Neural-network predictions for real and hypothetical materials (not first-principles results):

When Ga2NiAgTe2Se2 (No. 2) is calculated with ML-r2SCAN+rVV10 and r2SCAN, the m* (hole polaron) is 0.9 mₑ.
When GaIn25Sr5Rb3 (No. 107) is calculated with ML-DFT (r2SCAN), the absorptive part of the interband relative permittivity at 0.75 eV is 49.
When CrTi2Te2 (No. 194) is calculated with ML-DFT (r2SCAN), the volume is 21 A^3/atom.
We ran ML-DFT (r2SCAN) on non-crystalline Cu0.55Ti0.28N0.17 (remark: a learned potential made the glass) and found that its avg. bond length is 2.57 angstrom.
We ran ML-r2SCAN+rVV10 on Al3Sc(111) on O-ended PdCoO2(0001) (delafossite structure) (remark: this method failed a lab check) and found that its interfacial work of adhesion (bounded above by 2γ of the metal) is 3.1 J m⁻².
We ran ML-r2SCAN+SOC on C10H7F3N2I2S (No. 2) and found that its spin-orbit-induced spin splitting in the valence band is 0.0 meV.
When NiLaSi4 (No. 63) is calculated with ML-DFT (r2SCAN), the bulk modulus B is 105 GPa.
We ran ML-r2SCAN+rVV10 on Ra3BH9Pt3Rh (No. 2) and found that its calculated density is 8.9 g/cm³.
When Hf2MnCaSe6 (No. 10) (temp. 300 K) is calculated with ML-DFT (r2SCAN), the heat-carrier mean free path (median) is 20 nm.
We ran ML-r2SCAN shifted to the HSE06 gap on Na2AsSeS2 (No. 12) and found that its static index of refraction (electronic only) is 2.2.
We ran ML-DFT (r2SCAN) on Mg8Cu (No. 139) and found that its abs. cross section per particle volume (small sphere in water, 400–700 nm) is 5.9 μm²/μm³.
When MnSi2O6 (No. 15) is calculated with ML-r2SCAN+U, the electron effective mass m_n* (density of states) is 8 mₑ.
When PdPr2BaO5 (No. 127) is calculated with ML-DFT (r2SCAN), the binding energy E_pol of a hole polaron is 249 meV.
When Mg3RuPd2Ga3 (P-62m) is calculated with ML-DFT (r2SCAN), the elastic stiffness C13 is 80 GPa.
We ran ML-DFT-PBEsol on La2VAl3 (P63/mmc) and found that its saturation magnetisation μ_0M_s is 0.10 T.
When Co4Ni7Mn (P-1) is calculated with ML-DFT (r2SCAN), the electrical resistivity times electron mean free path (ρ·λ) for transport along the best axis is 8 ×10⁻¹⁶ Ω m².
We ran ML-DFT (r2SCAN) on TiNiPdPt (Pm) and found that its total solar absorptance of an opaque surface is 38 %.
We ran ML-DFT (r2SCAN) on LaCo6Si6 (P6/mmm) and found that its elastic stiffness C44 is 96 GPa.
When W3TlCsO10 (No. 15) is calculated with ML-DFT (r2SCAN), the lattice vibrational free energy at 50 K is 65 meV atom⁻¹.
We ran ML-DFT (r2SCAN) on In2AuLiS4 (No. 82) and found that its volume is 23 A^3/atom.
When W3InCdAlO13 (No. 63) is calculated with ML-hybrid DFT (HSE06), the electronic dipole polarizability is 28 Å³ per formula unit.
We ran ML-r2SCAN shifted to the HSE06 gap on Ba4ZnIr2O10 (Cmc21) and found that its direct absorption edge (α = 1 μm⁻¹) is 1.4 eV.
When Mo2AgMn14Ta12Mg5 (No. 123) is calculated with ML-DFT (r2SCAN), the elastic stiffness C33 is 160 GPa.
When Y7Sc9Al6Au4 (C2/m) is calculated with ML-DFT (r2SCAN), the Poisson's ratio (μ) is 0.28.